Estimates from a network trained on simulations for known or invented materials

When Al vacancy in NaAlGeSe4 (I222) (in the growth that favours it most) is calculated with ML-r2SCAN+rVV10 with HSE06 band edges (remark: further charges may be stable), the formation energy with Fermi level in mid gap is 1.76 eV.
We ran ML-r2SCAN+rVV10 with HSE06 band edges on I on Te's site in Ag2Ga2TeSe3 (C2) (in the growth that favours it most) (remark: further charges may be stable) and found that its formation energy with Fermi level in mid gap is 0.90 eV.
When Sn on Bi's site in Bi2(SeO3)2(SeO4) (C2/c) is calculated with an ML model of the study of a defect (r2SCAN, against HSE06's band edges) (remark: further charges may be stable), the defect's formation energy in mid-gap, under the growth that favours it is 1.87 eV.
We ran ML-r2SCAN with HSE06 band edges on F on the Cs site in CsRb2AgF4 (Cmcm) (in the growth that favours it most) (remark: further charges may be stable) and found that its formation energy with Fermi level in mid gap is 0.52 eV.
When interstitial H in Ti2In4PdO12 (P-1) is calculated with an ML model of the study of a defect (r2SCAN, against HSE06's band edges) (remark: further charges may be stable), the defect's formation energy in mid-gap, under the growth that favours it is 0.21 eV.
We ran ML-r2SCAN+rVV10 with HSE06 band edges on Sr incorporated on the H sublattice in Rb3MgSnHBrCl7 (R-3) (in the growth that favours it most) (remark: further charges may be stable) and found that its formation energy with Fermi level in mid gap is 1.41 eV.
We ran ML-r2SCAN with HSE06 band edges on Cl on S's site in HfSiS4 (C2/m) (in the growth that favours it most) (remark: further charges may be stable) and found that its formation energy with Fermi level in mid gap is 0.07 eV.
When S on the Au site in BaAu3GaS4 (Pna21) (in the growth that favours it most) is calculated with ML-r2SCAN+rVV10 with HSE06 band edges (remark: further charges may be stable), the formation energy with Fermi level in mid gap is 1.07 eV.
We ran ML-r2SCAN with HSE06 band edges on F incorporated on the O sublattice in NaW2O5(AsO4) (P212121) (in the growth that favours it most) (remark: further charges may be stable) and found that its formation energy with Fermi level in mid gap is -0.84 eV.
We ran an ML model of the study of a defect (r2SCAN+rVV10, against HSE06's band edges) on interstitial H in ZnSnAsP (I212121) (remark: further charges may be stable) and found that its defect's formation energy in mid-gap, under the growth that favours it is 1.50 eV.
When N incorporated on the S sublattice in WS2 (P63/mmc) is calculated with an ML model of the study of a defect (r2SCAN+rVV10, against HSE06's band edges) (remark: further charges may be stable), the defect's formation energy in mid-gap, under the growth that favours it is 0.86 eV.
We ran ML-r2SCAN with HSE06 band edges on Al vacancy in Al2S3 (Pna21) (in the growth that favours it most) (remark: further charges may be stable) and found that its formation energy with Fermi level in mid gap is 1.08 eV.
We ran ML-r2SCAN with HSE06 band edges on F on S's site in BiRhS (P213) (in the growth that favours it most) (remark: further charges may be stable) and found that its formation energy with Fermi level in mid gap is 1.25 eV.
We ran ML-r2SCAN+rVV10 with HSE06 band edges on Mn incorporated on the Zn sublattice in Zn3BeTe4 (I-42m) (in the growth that favours it most) (remark: further charges may be stable) and found that its formation energy with Fermi level in mid gap is 0.03 eV.
When Zr incorporated on the Hf sublattice in zircon-type HfSiO4 (in the growth that favours it most) is calculated with ML-r2SCAN with HSE06 band edges (remark: further charges may be stable), the formation energy with Fermi level in mid gap is 0.28 eV.
When Si incorporated on the Sc sublattice in ZnSc2O4 (Pnma) (in the growth that favours it most) is calculated with ML-r2SCAN with HSE06 band edges (remark: further charges may be stable), the formation energy with Fermi level in mid gap is 0.69 eV.
We ran an ML model of the study of a defect (r2SCAN+rVV10, against HSE06's band edges) on Mn on Sm's site in SmBi3S6 (P21/m) (remark: further charges may be stable) and found that its defect's formation energy in mid-gap, under the growth that favours it is 0.67 eV.
We ran ML-r2SCAN+rVV10 with HSE06 band edges on a vacant Se site in K2Li2TiSe4 (I-42m) (in the growth that favours it most) (remark: further charges may be stable) and found that its formation energy with Fermi level in mid gap is 1.67 eV.
We ran ML-r2SCAN with HSE06 band edges on Ta on the Si site in Ba3Ta6Si4O26 (P-62m) (in the growth that favours it most) (remark: further charges may be stable) and found that its formation energy with Fermi level in mid gap is -0.28 eV.
We ran ML-r2SCAN+rVV10 with HSE06 band edges on Co on the Ge site in CoGeS3 (C2221) (in the growth that favours it most) (remark: further charges may be stable) and found that its formation energy with Fermi level in mid gap is 1.29 eV.
When Lu incorporated on the Al sublattice in sinhalite (MgAlBO4) is calculated with an ML model of the study of a defect (r2SCAN, against HSE06's band edges, with one trapped carrier's self-interaction removed) (remark: further charges may be stable), the defect's formation energy in mid-gap, under the growth that favours it is 1.77 eV.
We ran ML-r2SCAN+rVV10 with HSE06 band edges on N incorporated on the Te sublattice in CsAg5Te3 (P42/mnm) (in the growth that favours it most) (remark: further charges may be stable) and found that its formation energy with Fermi level in mid gap is 4.40 eV.
We ran ML-r2SCAN with HSE06 band edges on P incorporated on the S sublattice in RuS2 (Pa-3) (in the growth that favours it most) (remark: further charges may be stable) and found that its formation energy with Fermi level in mid gap is 1.13 eV.
When Al incorporated on the Ti sublattice in Sr3Ti2O7 (I4/mmm) is calculated with an ML model of the study of a defect (r2SCAN, against HSE06's band edges) (remark: further charges may be stable), the defect's formation energy in mid-gap, under the growth that favours it is -0.16 eV.